Machine-learning estimates, not calculations

Formula & Method & Remark & Interfacial work of separation [J/m2] \\
\hline
orthorhombic IrSi(010) on top of trigonal SrSb$_{2}$O$_{6}$(11-20) & ML-estimated r2SCAN+rVV10 & this method failed a lab check: work of separation & 2.49 \\
orthorhombic BaSiO$_{3}$(001) on top of stannite Cu$_{2}$CdGeTe$_{4}$(110) & ML-estimated r2SCAN+rVV10 & - & 0.41 \\
Cr(110) on top of Mg-terminated KMgF$_{3}$(001) (cubic perovskite structure) & ML-estimated r2SCAN+rVV10 & this method failed a lab check: a work of adhesion's change between two substrates & 0.6 \\
orthorhombic CaTiO$_{3}$(010) on top of orthorhombic PdS$_{2}$(001) & ML-estimated r2SCAN+rVV10 & - & 0.68 \\
MAX-phase Ti$_{2}$AlN(0001) on top of cubic Li$_{3}$Sb(111) & ML-estimated r2SCAN+rVV10 & this method failed a lab check: work of separation & 1.61 \\
hexagonal BN(0001) on top of cubic Li$_{2}$Se(110) & ML-estimated r2SCAN+rVV10 & - & 0.28 \\
orthorhombic MoP$_{2}$(111) on top of tetragonal TiAl$_{3}$(001) & ML-estimated r2SCAN+rVV10 & - & 3.34 \\
cubic AuZn(100) on top of tetragonal Mo$_{3}$B$_{2}$(100) & ML-estimated r2SCAN+rVV10 & - & 3.92 \\
W(110) on top of TiSi$_{2}$(010) (C54 structure) & ML-estimated r2SCAN+rVV10 & this method has passed no lab check, and failed one on pairs that react & 4.41 \\
Pmmn RuB2(100) on P6/mmm ScB2(10-11) & ML-estimated r2SCAN+rVV10 & - & 3.54 \\
hexagonal Ta$_{4}$AlC$_{3}$(0001) on top of perovskite NdRhO$_{3}$(100) & ML-estimated r2SCAN+rVV10 & this method failed a lab check: work of separation & 5.06 \\
La(111) on top of MgB$_{2}$(10−11) (aluminium diboride structure) & ML-estimated r2SCAN+rVV10 & this method has passed no lab check, and failed one on pairs that react & 2.39 \\
I4/mcm Ni2B(101) on F-43m YPtSb(100) & ML-estimated r2SCAN+rVV10 & this method failed a lab check: work of separation & 2.49 \\
Ni(111) on Zr-ended SrZrO3(010) (orthorhombic perovskite structure) & ML-estimated r2SCAN+rVV10 & this method failed a lab check: a work of adhesion's change between two substrates & 1.56 \\
hexagonal LaGa$_{2}$(10-12) on top of anti-Ruddlesden-Popper Ca$_{4}$P$_{2}$O(001) & ML-estimated r2SCAN+rVV10 & this method failed a lab check: work of separation & 1.29 \\
B2 VTc(111) on top of hexagonal NbSi$_{2}$(0001) & ML-estimated r2SCAN+rVV10 & - & 4.52 \\
monoclinic Nb$_{2}$Se(001) on top of tetragonal MnF$_{2}$(100) & ML-estimated r2SCAN+rVV10 & this method failed a lab check: work of separation & 0.88 \\
monoclinic ZnV$_{2}$O$_{6}$(001) on top of α-SrBr$_{2}$(100) & ML-estimated r2SCAN+rVV10 & - & 0.97 \\
fcc Ni(100) on top of hexagonal Nb$_{3}$Se$_{4}$(10-10) & ML-estimated r2SCAN+rVV10 & - & 2.13 \\
tetragonal Mo$_{5}$Si$_{3}$(101) on top of rhombohedral MoS$_{2}$(0001) & ML-estimated r2SCAN+rVV10 & this method failed a lab check: work of separation & 1.19 \\
I4/mmm ZrAl3(001) on Fm-3m Al(111) & ML-estimated r2SCAN+rVV10 & - & 2.22 \\
cubic LaH$_{2}$(111) on top of α-Ti$_{3}$SiC$_{2}$(0001) & ML-estimated r2SCAN+rVV10 & - & 2.61 \\
P6/mmm La10Si8O3(10-10) on Fd-3m LuIr2(111) & ML-estimated r2SCAN+rVV10 & - & 3.49 \\
R-3m PtTe(0001) on Pm-3m AuZn(111) & ML-estimated r2SCAN+rVV10 & - & 1.09 \\